| crystal | space group | system | method | remark | result |
|---|---|---|---|---|---|
| Fm-3m SrS (100)/P4mm BaTiO3 (100) | - | - | ML-r²SCAN+rVV10 with HSE06 band edges | - | valence band offset (SrS relative to BaTiO3) 1.62 eV |
| SrB2Se4 | #66 | Li replacing Sr (LiSr) | ML-r²SCAN+rVV10 with HSE06 band edges | further charges may be stable | (0/-) level relative to the valence band maximum 0.33 eV |
| CuTi35N36 | P4/mmm | (110) surface | ML-r²SCAN | - | specific surface energy 1.42 J/m² |
| Hf6MnRh5 | Immm | - | ML-r²SCAN | - | estimated energy band gap 0.00 eV |
| Cs3Rb9P4O16 | C2/c | - | ML-HSE06 | - | ε∞ 2.45 |
| AlSb0.0625As0.9375/GaP0.8125As0.1875 heterostructure, (110) orientation, at the in-plane lattice constant of GaAs | - | - | ML-HSE06+SOC | this method failed a lab check | conduction band offset (GaAs0.1875P0.8125 relative to AlAs0.9375Sb0.0625) 0.11 eV |
| (1 0 -3) Sc6Nb2C7 surface | #5 | - | ML-r²SCAN | - | specific surface energy 1.58 J/m² |
| La4Ga6O15 | #8 | - | ML-r²SCAN | - | static εr 20.2 |
| Ra5SrO6 | #12 | Sr self-interstitial (Sr_i), in the growth that favours it most | ML-r²SCAN with HSE06 band edges | further charges may be stable | defect formation energy with EF halfway between the VBM and CBM 1.26 eV |
| Si–B–O–N glass (34.7 at.% Si, 3.9 at.% B, 33.8 at.% O and 27.6 at.% N) | - | - | ML-r²SCAN+rVV10 | a learned potential made the glass | gravimetric density 2.58 g/cc |
| HgGa2Al2 | #62 | - | ML-r²SCAN | - | electron-phonon resistivity at 300 K 16.4 μΩ·cm |
| Sr5Ga2As | #140 | - | ML-r²SCAN | - | enthalpy of formation -0.65 eV/atom |
| ScTiMg2 | #166 | - | ML-r²SCAN | - | electron-phonon resistivity at 300 K 59 μΩ·cm |
| monolayer SnS2 on Al(110) | - | - | ML-r²SCAN+rVV10 | - | unrelaxed W_sep 7.56 J/m² |
| a-Al2Mg2O5 in contact with 1L-MoTe2 | - | - | ML-r²SCAN with hybrid band edges | a learned potential made the glass; this method failed a lab check | conduction band offset (Al2Mg2O5 relative to MoTe2) 2.20 eV |
| Ti (10-11) contact to 1L-MoS2 | - | - | ML-r²SCAN+rVV10 with HSE06 band edges | this method failed a lab check | n-SBH 1.01 eV |